Machine-learning estimates, not calculations

We ran estimated r2SCAN on Li(Y) diffusing via V(Y) carrying total charge -5 in Y2O3 (bixbyite) and found that its hopping barrier for long-range diffusion is 1.93 eV. We ran ML-r2SCAN on Cr migration by the vacancy mechanism in TaN (P-6m2) (WC-type, on N's site, paired with a vacancy of N) and found that its migration barrier is 4.95 eV. When a complex of a chlorine atom occupying a nitrogen site and a hydrogen atom at an interstitial site in wurtzite GaN is calculated with surrogate HSE06 (remark: shallow levels aren't counted), the ε(+3/+1) referenced to the valence band edge is 1.59 eV. When P on interstitial sites, q = +1 in 3C-SiC is calculated with ML-HSE06, the migration barrier is 1.88 eV. When a complex of interstitial Cu and interstitial Fe in diamond cubic Si (Fd-3m) is calculated with ML-HSE06, the neutral complex dissociation energy is 0.42 eV. When a complex of one C atom in place of a host Ga atom and one Li atom in an interstitial position at nearest-neighbour separation in β-Ga2O3 is calculated with ML-HSE06, the binding energy for E_F pinned at the conduction band's bottom is 0.92 eV. We ran estimated r2SCAN on C on interstitial sites, q = +2 in cuprite Cu2O and found that its diffusion barrier is 0.99 eV. When a complex of Ta occupying one Zn site and substitutional Si on the Zn site at nearest-neighbour separation in crystalline InGaZnO4, with Ga and Zn ordered in rows is calculated with ML-estimated HSE06 (remark: shallow levels aren't counted), the transition level above valence band (+5/+4) is 2.01 eV.